Values estimated by a neural network:

LiAlAs2Nb2O12 (C2/m) / ML-r2SCAN / bulk elastic modulus 175 GPa
Cs₃CaNi₂F₉ (cesium calcium nickel fluoride) (P-3m1, trigonal) / ML-HSE06 / estimated band gap 6.59 eV